Estimates for ideal, clean interfaces

{"formula": "Pm-3m FeNi3(111) on P63/mmc V2GaC(0001)", "xc": "ML-estimated r2SCAN+rVV10", "work of separation [J/m²]": 5.51}
{"formula": "hexagonal Ti(0001)/hexagonal Zr5Si3(0001) interface", "xc": "ML-estimated r2SCAN+rVV10", "work of separation [J/m²]": 4.08}
{"formula": "I41md TaP(103) on Ia-3 In2O3(110)", "xc": "ML-estimated r2SCAN+rVV10", "remark": "this method failed a lab check: work of separation", "work of separation [J/m²]": 1.63}
{"formula": "P-6m2 TaN(10-11) on R-3m Ca2AsI(0001)", "xc": "ML-estimated r2SCAN+rVV10", "remark": "this method failed a lab check: work of separation", "work of separation [J/m²]": 0.55}